Machine-learning estimates (not simulated directly)

ML-HSE06 gives a (100)-oriented YAsS₃ surface (Pnma) (from the bulk band edges) an ionization energy of 6.0 eV.

ML-HSE06 predicts that the (010) surface of Sr2MnTeO6 (P21/c) (from the bulk band edges) has an ionization energy of 5.9 eV.

ML-HSE06 predicts that a (001)-oriented TlRbK₂O₃ surface (P2₁/c) (from the bulk band edges) has an ionization energy of 4.3 eV.

ML-r2SCAN+rVV10 predicts that a (011)-oriented BrOF₃ surface (P2₁2₁2₁) (from the bulk band edges) has an ionization energy of 8.8 eV.